Estimates, from a fitted model

For each compound: ML-estimated a-axis length [nm]; ML-estimated total thermal conductivity [W/(m K)]
Ni2FeTiO2 (F-43m, #216) is 0.5239 6.0
NdTeClO3 (P4/nmm, #129) is 0.635 1.27
CaH4N2 (I41/acd) is 0.6300 5.2
Cs2SBr6 (Fm-3m, #225) is 1.078 0.57
Cs1.7Rb0.3CdSe2O6 (R-3m, #166) is 0.6198 0.89
Os9Ga4 (I4/m, #87) is 0.5820 12.2
ScLaS3 (Ia-3) is 0.847 1.77
CaGaGeH0.72F0.28 (P3m1) is 0.4349 2.44